Machine-learning estimates, not calculations

surrogate r²SCAN+rVV10 run on Fm-3m Co2MnSi(111) on P-3m1 MgBe2N2(0001) (remark: this method failed a lab check: work of separation) finished: ideal work of separation = 1.54 J m⁻²
surrogate r²SCAN+rVV10 run on film of Mn5Si3-type Y5Si3(0001) on fcc Au(111) finished: ideal work of separation = 3.18 J m⁻²
surrogate r²SCAN+rVV10 run on Imma BaAg2(011) on Cmcm InPO4(001) (remark: this method failed a lab check: work of separation) finished: ideal work of separation = 2.6 J m⁻²
surrogate r²SCAN+rVV10 run on film of C49 ZrSi2(010) on trigonal Ag2F(10-10) finished: ideal work of separation = 2.75 J m⁻²
surrogate r²SCAN+rVV10 run on film of cubic Nb3Ge(110) on fcc Ni(100) finished: ideal work of separation = 4.54 J m⁻²
surrogate r²SCAN+rVV10 run on interface between Rh(001) and fluorite-structured CoSi2(111) (remark: this method has passed no lab check, and failed one on pairs that react) finished: ideal work of separation = 4.86 J m⁻²
surrogate r²SCAN+rVV10 run on film of cubic NiAl(110) on SiO2(100) [P41212] (remark: this method failed a lab check: work of separation) finished: ideal work of separation = 2.15 J m⁻²
surrogate r²SCAN+rVV10 run on film of fcc Pd(100) on orthorhombic KCuO2(010) (remark: this method failed a lab check: work of separation) finished: ideal work of separation = 0.35 J m⁻²
surrogate r²SCAN+rVV10 run on film of L12 Ni3Si(110) on orthorhombic NiFe2O4(100) [spinel (110)] (remark: this method failed a lab check: work of separation) finished: ideal work of separation = 2.49 J m⁻²
surrogate r²SCAN+rVV10 run on interface between Pt3Sn(111) and FeB-structured TiSi(110) (remark: this method has passed no lab check, and failed one on pairs that react) finished: ideal work of separation = 3.31 J m⁻²
surrogate r²SCAN+rVV10 run on interface between CuAu(101) and rock salt-structured NaF(110) (remark: this method failed a lab check: a work of adhesion's change between two substrates) finished: ideal work of separation = 0.6 J m⁻²
surrogate r²SCAN+rVV10 run on film of cubic GeTe(110) on rhombohedral RbNdS2(10-14) finished: ideal work of separation = 0.44 J m⁻²